Learned estimates of DFT results for materials that may not exist (not first-principles results)

[ML-r2SCAN+rVV10] MnSb2Cl8 [P1]: hole mass = 4.9 m_e
[ML-r2SCAN+rVV10] monoclinic C5H3CdN5O2 [P21/c]: hole mass = 7.3 m_e
[ML-HSE06+SOC] rhombohedral Bi2OS2 [R-3m]: hole mass = 0.57 m_e
[ML-r2SCAN+rVV10] rhombohedral Li3SbSe4 [R3c]: hole mass = 1.35 m_e
[ML-r2SCAN+rVV10] Ba2HI2F [P-4m2]: hole mass = 2.17 m_e
[ML-r2SCAN+U] monoclinic Ca3Hf3Mn7O24P3 [Cm]: hole mass = 10.4 m_e
[ML-r2SCAN+rVV10] EuZnCl4 [C2/m]: hole mass = 32 m_e
[ML-DFT (r2SCAN)] monoclinic Al4N6ZnZr [Cm]: hole mass = 2.05 m_e
[ML-DFT (r2SCAN)] Rb2TiF6 [P-3m1]: hole mass = 17.2 m_e
[ML-DFT (r2SCAN)] monoclinic Cd2K2O6Te [C2/m]: hole mass = 5.2 m_e
[ML-r2SCAN+rVV10] rhombohedral KTbTe2 [R-3m]: hole mass = 0.51 m_e
[ML-r2SCAN+rVV10] monoclinic Al3CaF12NO2 [C2/m]: hole mass = 16.7 m_e
[ML-r2SCAN+rVV10] trigonal BaMg2STe3 [P3m1]: hole mass = 0.92 m_e
[ML-r2SCAN+rVV10] triclinic C16H14N2O4Br [P-1]: hole mass = 9.5 m_e
[ML-HSE06+SOC] Sb2O2Se [R-3m]: hole mass = 0.46 m_e
[ML-r2SCAN+U] orthorhombic Bi3Fe2O10Sb [Pnnm]: hole mass = 2.69 m_e